These calculated values have been blurred a little, so none is exact.

If approximate DFT (r2SCAN) is used for Mo-vacancy-assisted migration of Mo-site Sn in Mo (molybdenum), the resulting binding energy between a solute atom and a vacancy (positive if favourable) is about 0.70 eV.
In the case of an iron tetraboride contact to boron arsenide (001) (remark: this method failed its lab check), the electron barrier height from approximate r²SCAN with HSE06 band edges is 1.09 eV.
For B for Si in plane 5 (site 2, with 4 Si as neighbours) at a contact of amorphous Ti0.33Si0.67 on Si, sample 4, the dopant segregation energy referenced to the bulk expected from approximate HSE06+SOC is -0.3 eV.
The value we adopt for the approximate hybrid DFT (HSE06) binding energy Eb (positive if bound) for (Zr_La-H_i)× from Zr_La• + H_i′ of Zr on La's site next to interstitial H in hexagonal La2O3 (P-3m1) is about 0.24 eV.
Estimated ε(8+/6+) − Ev for a C_O-C_O pair in monoclinic hafnium(IV) oxide (P21/c) (remark: C_O–C_O(+8) may not be converged; C_O–C_O(+6) may not be converged; the host may rearrange around C_O–C_O(+8); a level of C_O–C_O may be missing) (approximate DFT (r2SCAN)): -0.2 eV.
We consider boron (10-11) with a ZrNi3 (10-10) overlayer (remark: this method failed a lab check: a barrier's change between two metals on one substrate), for which the approximate r²SCAN+rVV10 with HSE06 band edges hole barrier height is 0.39 eV.
The approximate hybrid DFT (HSE06) value of the highest saddle-point energy for solute jumps for Al-vacancy-assisted migration of Al-site Ge in corundum aluminum(III) oxide (charge state -2) is about 1.98 eV.
For a V_Si-V_N pair in sinoite (disilicon dinitride oxide) (remark: v_N–v_Si(-1) can rearrange into a lower defect; v_N–v_Si(-2) can rearrange into a lower defect; v_N–v_Si can rearrange into a lower defect), approximate hybrid DFT (HSE06) gives the ε(1−/2−) − Ev as about 3.55 eV.
For a largely disordered Ir3Sr/amorphous alumina stack (remark: a learned potential made the glass), the approximate DFT (r2SCAN) unrelaxed work of separation is about 3.04 J m-2.
Within approximate hybrid DFT (HSE06), the metastable ε(2+/1+) − Ev for a Mg_Hf-C_O pair in monoclinic ordered Hf0.5Zr0.5O2 (Pc, ordered alloy phase) comes to about 3.82 eV.
